Machine-learning estimates, not calculations

1. MoSi2-type TaNi2(001) with a δ-NbN(100) overlayer: estimated r2SCAN+rVV10 work of interfacial separation 3.67 J m⁻²
2. ferroelectric orthorhombic zirconia(110) with a rock-salt protactinium nitride (100) overlayer: estimated r2SCAN+rVV10 (remark: this method failed a lab check: work of separation) work of interfacial separation 1.88 J m⁻²
3. cubic scandium antimonide (100) with an orthorhombic IrGe(001) overlayer: estimated r2SCAN+rVV10 work of interfacial separation 1.57 J m⁻²
4. R-3m Y2C(0001) on I4/mmm La2BiO2(101): estimated r2SCAN+rVV10 work of interfacial separation 1.83 J m⁻²
5. Fm-3m Pt(111) on R-3c GaF3(10-14): estimated r2SCAN+rVV10 (remark: this method failed a lab check: work of separation) work of interfacial separation 0.61 J m⁻²
6. Fd-3m Si(111) on R-3m SnSb2Te4(0001): estimated r2SCAN+rVV10 work of interfacial separation 1.03 J m⁻²
7. hcp osmium(0001) with a trigonal titanium ditelluride (0001) overlayer: estimated r2SCAN+rVV10 work of interfacial separation 1.54 J m⁻²
8. CuAl2-structured dimolybdenum boride (101)/titanium nitride (001) interface: estimated r2SCAN+rVV10 (remark: this method has passed no lab check, and failed one on pairs that react) work of separation (WoS) 2.6 J m⁻²